tetragonal Y₂Pt₉Cu (space group P4/mmm, #123) / ML-r2SCAN / plasma frequency 4.12 eV
trigonal Ta₆VZn₂Ni₈Ru₄ (space group P3m1, #156) / ML-r²SCAN, from the Fermi surface / mean plasma frequency 1.98 eV